Estimates from a network trained on simulations (not simulated directly).

NaCa₄Ge₂Pd₃S₄ [P1̄, triclinic], (110) facet by ML-r²SCAN → specific surface energy 0.64 J m-2